Surrogate-model predictions

Bi$_{\mathrm{C}}$–Sb$_{\mathrm{Si}}$ in 4H-silicon carbide was studied in surrogate HSE06, where its binding energy (positive if they attract) (Bi_C(-1) + Sb_Si(+1) → Bi_C–Sb_Si(0)) equals 0.58 eV. Within estimated HSE06, S$_{\mathrm{Ge}}$–O$_{\mathrm{i}}$ in germanium-I is found to have a binding energy (positive if they attract) (between neutral defects) of 0.62 eV. Hf on O's site next to Si on Hf's site in HfO2 (Pca21) was studied in surrogate HSE06, where its binding energy (positive if they attract) (Hf_O(-1) + Si_Hf(-1) → Hf_O–Si_Hf(-2)) equals 2.52 eV. Within estimated HSE06, Mo$_{\mathrm{Zr}}$–V$_{\mathrm{O}}$ in baddeleyite (zirconia) is found to have a binding energy (positive if they attract) (between neutral defects) of 0.82 eV. Na$_{\mathrm{i}}$–Ni$_{\mathrm{i}}$ in diamond cubic silicon (Fd$\bar{3}$m, #227) was studied in surrogate HSE06, where its binding energy (positive if they attract) (Na_i(+1) + Ni_i(0) → Na_i–Ni_i(+1)) equals 0.06 eV. Within estimated HSE06, Cu$_{\mathrm{i}}$–Na$_{\mathrm{i}}$ in α-quartz silica is found to have a binding energy (positive if they attract) (between neutral defects) of 3.96 eV. Within ML-predicted HSE06, Li$_{\mathrm{i}}$–Ni$_{\mathrm{i}}$ in theta-alumina is found to have a binding energy (positive if they attract) (Fermi level at mid-gap) of -0.18 eV. Within surrogate HSE06, I$_{\mathrm{N}}$–Li$_{\mathrm{Si}}$ in β-silicon nitride (P6$_{3}$/m, #176) is found to have a binding energy (positive if they attract) (I_N(+2) + Li_Si(-2) → I_N–Li_Si(0)) of 4.15 eV. Within surrogate r2SCAN, In migration by the interstitial mechanism in TiO2 (P42/mnm) (rutile, charge +1) is found to have a migration barrier of 1.18 eV. B$_{\mathrm{Ga}}$–Fe$_{\mathrm{Ga}}$ in zinc blende gallium arsenide was studied in ML-estimated HSE06, where its binding energy (positive if they attract) (Fermi level at the valence band's top) equals 0.02 eV. Within ML-estimated HSE06, F$_{\mathrm{O}}$–Y$_{\mathrm{Ga}}$ in β-gallium oxide (C2/m, #12) is found to have a binding energy (positive if they attract) (Fermi level at the conduction band's bottom) of 0.16 eV. Within ML-HSE06, Sc$_{\mathrm{Hf}}$–Te$_{\mathrm{O}}$ in monoclinic ordered Hf$_{0.5}$Zr$_{0.5}$O$_{2}$ (Pc, #7) (ordered alloy structure) is found to have a binding energy (positive if they attract) (Fermi level at mid-gap) of 0.36 eV. Y on Ga's site next to interstitial N in wurtzite GaN (P63mc) was studied in surrogate HSE06 (remark: shallow levels aren't counted), where its transition level above valence band (0/-1) equals 2.41 eV.